Approximate values: calculated results with some random noise added.

The partition energy (inside Si0.5Ge0.5 less inside Si) for P in place of Ge or Si at the interface of Si0.5Ge0.5 on Si(001) (1.69×10¹⁴ per cm²) (remark: the alloy is an ordered stand-in), according to approximate HSE, is about 0.1 eV.
For C in place of Ge or Si at the interface of Si on Si0.75Ge0.25(001) (1.66×10¹⁴ per cm²) (remark: the alloy is an ordered stand-in), the partition energy (inside Si less inside Si0.75Ge0.25) expected from approximate r²SCAN is 0.04 eV.
According to approximate r²SCAN, the partition energy (inside AlN less inside GaN) for S incorporated on the N sublattice at the AlN-on-GaN(0001) interface (2.85×10¹⁴ per cm²) equals about 0.78 eV.
Evaluating the partition energy (inside In0.5Ga0.5P less inside GaAs) for substitutional Fe on the Ga or In site at the In0.5Ga0.5P/GaAs(001) heterointerface (1.56×10¹⁴ per cm²) with approximate r²SCAN gives -0.14 eV.
The partition energy (inside Ge less inside Si) that approximate HSE assigns to substitutional C on Ge or Si sites at the Ge/Si(110) interface (1.59×10¹⁴ per cm²) is -0.02 eV.
